Estimated by a model fitted to DFT

P6322 Ni3N(11-21) on R-3 CaMgC2O6(21-34) was studied in surrogate r2SCAN+rVV10 (remark: this method failed a lab check: work of separation), where its ideal work of separation equals 0.87 J/m^2.
Within surrogate r2SCAN+rVV10, copper germanium telluride (121) with a CaTi2O4 (001) overlayer is found to have an ideal work of separation of 1.34 J/m^2.
titanium trialuminide (001) with a cobalt monogermanide (110) overlayer was studied in surrogate r2SCAN+rVV10, where its ideal work of separation equals 3.7 J/m^2.
Within surrogate r2SCAN+rVV10, ZnO2H2 (001) with an YNi2 (110) overlayer (remark: this method failed a lab check: work of separation) is found to have an ideal work of separation of 1.99 J/m^2.